Neural-network predictions (not simulated directly).

Au1 Cu1 Fe1 in P2_1/m; ML-DFT (r2SCAN); degree of transport spin polarisation 61 %
Ba1 Cu1 Sn2 in Cmcm; ML-DFT (r2SCAN); N(EF) including spin-orbit coupling 0.392 per eV per atom
Be2 Ir2 La1 O8 Sc1 in P2_1/m; ML-r2SCAN and PBEsol+U; Δn 0.190
Ge2 Mn1 Ni1 Y1 in I-4m2; ML-DFT (r2SCAN); μ_0M_s 0.566 T
AuCrSbO6 in P42nm, at 300 K; ML-r2SCAN+U; median heat-carrier MFP 55 nm
TaMn2Si2P2Ru in Immm; ML-DFT (r2SCAN); ε2 at 3 eV excluding the intraband (Drude) term 18.3
(100)-oriented Pt1 Sc1 Sn1 surface in Pnma; ML-DFT (r2SCAN); direction-averaged surface stress (tensile positive) -0.03 N/m
Ba1 Bi1 In1 O6 W1 in P2_1/m; ML-r2SCAN shifted to the HSE06 gap; energy at which direct absorption first reaches 1 per micrometre 2.74 eV
HfPtAgAl in P-3m1; ML-DFT (r2SCAN); ΔHf (incl. SOC) -0.70 eV/atom
Mo(110)/B-terminated TiB2(0001) stack; ML-r2SCAN+rVV10; equilibrium interface separation deq 1.82 Å
As1 Ge2 S3 Sb1 in P-42_1c; ML-r2SCAN with spin–orbit coupling; valence-band spin splitting 3.89 meV
Ba2 N3 W1 in P-1, T = 300 K; ML-DFT (r2SCAN); lattice heat conductivity 2.72 W/(m K)